Within ML-DFT-r2SCAN, the (102) surface of Fe2P (P4/nmm) is found to have an electron work function of 4.51 eV.

the In$_4$Ge$_3$As$_2$ (100) surface (C2/m) was studied in ML-r2SCAN+rVV10, where its electron work function equals 4.44 eV.

Within ML-DFT-r2SCAN, the (011) surface of BaInGa2 (Pnma) is found to have an electron work function of 2.54 eV.

Within ML-DFT-r2SCAN, the SnPdReSc$_3$Cs (321) surface (I4/mmm) is found to have an electron work function of 2.68 eV.

the PtRh$_4$La$_2$B$_4$ (012) surface (Fmmm) was studied in ML-DFT-PBEsol, where its electron work function equals 3.71 eV.

the Ga$_2$Ni$_5$Fe (021) surface (Pbam) was studied in ML-DFT-r2SCAN, where its electron work function equals 4.69 eV.

the Sn$_3$AgY$_3$ (111) surface (F$\bar{4}$3m) was studied in ML-DFT-r2SCAN, where its electron work function equals 3.74 eV.

Within ML-DFT-r2SCAN, the Ti$_4$Se (010) surface (P2/c) is found to have an electron work function of 3.86 eV.

the Ga$_2$Mg$_5$Ca (011) surface (Immm) was studied in ML-DFT-r2SCAN, where its electron work function equals 3.18 eV.

Within ML-r2SCAN+rVV10, the GaSc$_2$P (130) surface (Cmcm) is found to have an electron work function of 4.01 eV.

The (10-10) surface of Mo2N (P-62m) was studied in ML-DFT-r2SCAN, where its electron work function equals 4.39 eV.

the FeTa$_2$Si (210) surface (P4$_2$/nbc) was studied in ML-DFT-r2SCAN, where its electron work function equals 4.29 eV.

Within ML-r2SCAN+rVV10, the Pd$_2$Ca$_3$ (110) surface (I4/mmm) is found to have an electron work function of 2.86 eV.

A (123)-oriented surface of Co2MnY2 (Immm, #71) was studied in ML-DFT-r2SCAN, where its electron work function equals 3.47 eV.

The (112) surface of IrPt3Ni2 (P-4m2) was studied in ML-DFT-PBEsol, where its electron work function equals 5.49 eV.

Within ML-DFT-PBEsol, the Ta$_2$In$_2$O$_5$ (012) surface (P2$_1$/c) is found to have an electron work function of 3.99 eV.

the Rh$_4$Sc$_3$ (10$\bar{1}$1) surface (R$\bar{3}$) was studied in ML-r2SCAN+rVV10, where its electron work function equals 3.77 eV.

Within ML-DFT-r2SCAN, the Mn$_3$Si$_2$Sb$_{10}$ (110) surface (Aea2) is found to have an electron work function of 4.59 eV.

Within ML-DFT-r2SCAN, the Rh$_4$Mn$_3$Si (114) surface (I4/mmm) is found to have an electron work function of 4.61 eV.

the Ni$_3$Fe$_3$MgCaP$_4$ (12$\bar{3}$2) surface (R3m) was studied in ML-r2SCAN+rVV10, where its electron work function equals 4.04 eV.

the FeMoP$_2$ (0001) surface (P6$_3$/mmc) was studied in ML-DFT-r2SCAN, where its electron work function equals 4.26 eV.

The (110) surface of NaTh20Ir3S15 (Cmcm) was studied in ML-DFT-r2SCAN, where its electron work function equals 2.79 eV.

Within ML-r2SCAN+rVV10, the Co$_6$Ir (20$\bar{1}$) surface (C2/c) is found to have an electron work function of 4.97 eV.

Within ML-DFT-r2SCAN, the (331) surface of Fe5AlS8 (F-43m) is found to have an electron work function of 5.48 eV.

The (0001) surface of Sr2Mg2Cu6Zn9 (R-3m) was studied in ML-DFT-r2SCAN, where its electron work function equals 2.85 eV.

Within ML-DFT-r2SCAN, the (001) surface of BaAu3Sn (P4/nmm) is found to have an electron work function of 3.46 eV.

Within ML-DFT-r2SCAN, the (010) surface of SrAgGa2Ge (Imm2) is found to have an electron work function of 3.83 eV.

Within ML-DFT-r2SCAN, the (110) surface of Ir2W (I4/mmm) is found to have an electron work function of 5.05 eV.

Within ML-DFT-r2SCAN, the Au$_6$GeBi$_2$ (11$\bar{2}$0) surface (P$\bar{3}$m1) is found to have an electron work function of 4.53 eV.

The (001) surface of Th2InN (P4/nmm) was studied in ML-DFT-r2SCAN, where its electron work function equals 3.15 eV.

Within ML-DFT-r2SCAN, the Rh$_3$La (111) surface (Pm$\bar{3}$m) is found to have an electron work function of 3.36 eV.

the CoSiSn (11$\bar{2}$0) surface (P6$_3$mc) was studied in ML-r2SCAN+rVV10, where its electron work function equals 4.66 eV.